Machine-learning estimates (not calculations).

Calculations on a (0001) slab of Ru$_{3}$Fe (P6$_{3}$/mmc) with ML-RPBE yield a hydrogen adsorption energy calculated with the RPBE functional of -0.52 eV.

With ML-r2SCAN meta-GGA, we obtain for amorphous 75.6SiO2–11.1B2O3–13.3GeO2 (mol%) (remark: a learned potential made the glass) an ε$_{s}$ of 3.88.

With ML-r2SCAN+rVV10, we obtain for hexagonal WN(0001) covered by cubic Mo(110) (remark: this method failed a lab check) an interfacial work of separation of 6.60 J/m2.

With ML-r2SCAN+rVV10, we obtain for tetragonal Ba$_{2}$OTe(001) covered by cubic Li(100) (remark: this method failed a lab check) an interfacial work of separation of 0.35 J/m2.

With ML-r2SCAN+rVV10 with HSE06 band edges, we obtain for tetragonal MgGeP$_{2}$(110)/orthorhombic CsCuO(110) a hole barrier from the film into the substrate of -0.96 eV.

With ML-HSE06 hybrid DFT, we obtain for MnSbPoO6 (Cc) an ion-clamped dielectric constant of 4.97.

Calculations on a-B–Mg–O–N (25.4 at.% B, 24.5 at.% Mg, 25 at.% O and 25 at.% N) with ML-r2SCAN meta-GGA (remark: a learned potential made the glass) yield an ε$_{s}$ of 7.9.

Calculations on the Cu_Ti + Ti_Cu antisite pair in TiCu (P4/mmm) (charge: 0) with ML-r2SCAN meta-GGA yield a formation energy of a close antisite pair of 1.02 eV.

Calculations on the (1-10) surface of W4MnSi2 (C2) with ML-r2SCAN meta-GGA yield a work function of 4.45 eV.

Calculations on the β-gallia-type Ga$_{2}$O$_{3}$(100)/Cu(111) interface with ML-r2SCAN+rVV10 (remark: this method failed a lab check) yield an interfacial work of separation of 0.79 J/m2.

Calculations on BaMg$_{2}$ (P6$_{3}$/mmc) with ML-r2SCAN meta-GGA yield a plasma frequency of 2.74 eV.

With ML-r2SCAN meta-GGA, we obtain for a (100) slab of CrF$_{5}$ (Pbcm) (from the bulk band edges) an IP of 9.43 eV.

With ML-r2SCAN meta-GGA, we obtain for a (010) slab of Cd$_{3}$BaO$_{4}$ (Pmn2$_{1}$) a surface energy γ of 0.68 J/m2.

With an ML model of a dielectric-dependent hybrid with spin–orbit coupling, we obtain for the Sr$_{0.5}$Ca$_{0.5}$Zr$_{0.25}$Ti$_{0.75}$O$_{3}$/LaSc$_{0.75}$Ga$_{0.25}$O$_{3}$ heterojunction on a (001) SrTiO$_{3}$ substrate (remark: this method failed a lab check) an electron barrier from the first layer into the second layer of 2.69 eV.

With an ML model of the study of a defect (r2SCAN, against HSE06's band edges), we obtain for substitutional N in Se (Fd$\bar{3}$m) (remark: further charges may be stable) an energy of formation of the defect with the Fermi energy at the gap centre, in the growth limit that favours it of 3.45 eV.

With ML-r2SCAN+rVV10, we obtain for the Ti$_{2}$CCl$_{2}$–BiOCl monolayer interface an unrelaxed W$_{sep}$ of 0.22 J/m2.